However they are worded, all statements below give machine-learned estimates of the named method's results, not calculations or measurements. Some random noise has been added.

Going by ML-predicted r2SCAN, the segregation energy (minimum dopant energy over interface sites minus its energy within the semiconductor) for V on Ge(001) with a substitutional Bi atom at the interface (remark: an idealized interface) should be -1.2 eV.
For interstitial Sc adjacent to a single H atom replacing O in TiO2 (I41/amd), ML-predicted HSE06 gives the binding energy (drop in energy from two distant neutral defects to one neutral pair) as 1.40 eV.
Method: ML-predicted HSE06; property: pair binding energy; structure: the first-neighbour pair formed by the Li_i defect and substitutional Zn on the La site in La2O3 (remark: all defects neutral); value: about 4.9 eV.
With the ML-predicted HSE06 functional, the interstitial binding energy (relative to the existing neutral cluster and a distant neutral interstitial, positive if bound) for the complex formed when W at an interstitial site joins the vacancy-dopant cluster Se3V in Ge works out to 1.68 eV.
With the ML-predicted HSE06 functional, the neutral-pair binding energy (positive when the pair is more stable than its separate neutral parts) for Cl at an interstitial site with one Cl atom in place of a host O atom as its nearest neighbour in rutile TiO2 works out to about 1.9 eV.
With exchange and correlation described by ML-predicted HSE06, the neutral binding energy (referenced to the two isolated neutral defects, positive if pairing is favoured) for an extra Au atom between lattice sites as a nearest neighbour of a substitutional Zr atom in silicon is about 2.6 eV.
According to ML-predicted r2SCAN, the bulk-to-interface segregation energy for the ZrC/Si(110) interface with the Al_Si substitutional defect (remark: an idealized interface) equals about -0.61 eV.
In the ML-predicted r2SCAN description of the Ti interstitial sitting between the IrSi film and the Si(110) surface (remark: an idealized interface), the dopant segregation energy is -1.9 eV.
The entry for NiAl(110) bonded to ZrSi(111) (FeB structure) with Si at an areal density of 14.1 nm^-2 in between (remark: this method has passed no lab check, and failed one on pairs that react) records the ML-predicted r2SCAN+rVV10 work of separation after relaxation as 2.6 J/m2.
For the Sn_Ge substitutional defect at the Ge(110) face beneath a layer of W (bcc) (remark: an idealized interface), ML-predicted r2SCAN gives the solute segregation energy (energy with the dopant at its preferred interface site less that with it in the semiconductor) as -0.2 eV.
